Learned estimates of DFT results for possibly hypothetical materials (not calculations)

PtIn<sub>2</sub>/4H-SiC (000-1) Schottky junction / ML-r²SCAN with HSE06 band edges (remark: this method failed a lab check) / Φ<sub>Bn</sub>: 1.4 eV
AuGa2 on c-BN(001) / ML-r²SCAN with HSE06 band edges (remark: this method failed a lab check) / Φ<sub>Bn</sub>: 3.1 eV
Pd<sub>3</sub>Sn/ZnO (000-1) Schottky junction / ML-r²SCAN with HSE06 band edges (remark: this method failed a lab check) / Φ<sub>Bn</sub>: 0.4 eV
TaIr on F-terminated diamond(111) / ML-r²SCAN with HSE06 band edges (remark: this method failed a lab check) / Φ<sub>Bn</sub>: 0.7 eV
ZrOs2 on 6H-SiC(0001) / ML-r²SCAN with HSE06 band edges (remark: this method failed a lab check) / Φ<sub>Bn</sub>: 0.8 eV
AuPb2 on AlP(001) / ML-r²SCAN with HSE06 band edges (remark: this method failed a lab check) / Φ<sub>Bn</sub>: 0.9 eV
Pd<sub>3</sub>P/GaAs (001) Schottky junction / ML-r²SCAN with HSE06 band edges (remark: this method failed a lab check) / Φ<sub>Bn</sub>: 0.7 eV
Zr/AlGaN<sub>2</sub> (0001) Schottky junction / ML-r²SCAN with HSE06 band edges (remark: this method failed a lab check) / Φ<sub>Bn</sub>: 1.4 eV
SrSi on AlGaN2(10-10) / ML-r²SCAN with HSE06 band edges (remark: this method failed a lab check) / Φ<sub>Bn</sub>: 1.6 eV
TiB<sub>2</sub>/β-Ga<sub>2</sub>O<sub>3</sub> (100) Schottky junction / ML-r²SCAN with HSE06 band edges (remark: this method failed a lab check) / Φ<sub>Bn</sub>: 0.2 eV
ZrGa2 on α-Ga2O3(0001) / ML-r²SCAN with HSE06 band edges (remark: this method failed a lab check) / Φ<sub>Bn</sub>: 0.3 eV
HfNi<sub>2</sub>Si<sub>2</sub>/Ge (001) Schottky junction / ML-r²SCAN with HSE06 band edges (remark: this method failed a lab check) / Φ<sub>Bn</sub>: 0.6 eV
IrSn/Si (111) Schottky junction, with C segregated at the interface / ML-r²SCAN with HSE06 band edges (remark: this method failed a lab check) / Φ<sub>Bn</sub>: 0.7 eV
Rh<sub>3</sub>Te<sub>2</sub>/3C-SiC (110) Schottky junction / ML-r²SCAN with HSE06 band edges (remark: this method failed a lab check) / Φ<sub>Bn</sub>: 0.7 eV
Mo<sub>5</sub>Si<sub>3</sub>/α-Ga<sub>2</sub>O<sub>3</sub> (0001) Schottky junction / ML-r²SCAN with HSE06 band edges (remark: this method failed a lab check) / Φ<sub>Bn</sub>: 0.7 eV
Ag<sub>3</sub>In/F-terminated diamond (110) Schottky junction / ML-r²SCAN with HSE06 band edges (remark: this method failed a lab check) / Φ<sub>Bn</sub>: 0.6 eV
LaIr5 on diamond(110) / ML-r²SCAN with HSE06 band edges (remark: this method failed a lab check) / Φ<sub>Bn</sub>: 4.1 eV
ScNi<sub>2</sub>/SiGe (001) Schottky junction / ML-r²SCAN with HSE06 band edges (remark: this method failed a lab check) / Φ<sub>Bn</sub>: 0.4 eV
NbPtSi/SiGe (001) Schottky junction / ML-r²SCAN with HSE06 band edges (remark: this method failed a lab check) / Φ<sub>Bn</sub>: 0.7 eV
Y<sub>2</sub>C/Ge (001) Schottky junction / ML-r²SCAN with HSE06 band edges (remark: this method failed a lab check) / Φ<sub>Bn</sub>: 0.2 eV
La<sub>2</sub>Sn<sub>5</sub>/AlP (110) Schottky junction / ML-r²SCAN with HSE06 band edges (remark: this method failed a lab check) / Φ<sub>Bn</sub>: 0.8 eV
V<sub>3</sub>Si/AlGaN<sub>2</sub> (000-1) Schottky junction / ML-r²SCAN with HSE06 band edges (remark: this method failed a lab check) / Φ<sub>Bn</sub>: 1.7 eV
V<sub>3</sub>Pt/diamond (110) Schottky junction / ML-r²SCAN with HSE06 band edges (remark: this method failed a lab check) / Φ<sub>Bn</sub>: 4.2 eV
Ti<sub>3</sub>Pt<sub>5</sub>/BP (001) Schottky junction / ML-r²SCAN with HSE06 band edges (remark: this method failed a lab check) / Φ<sub>Bn</sub>: 1.2 eV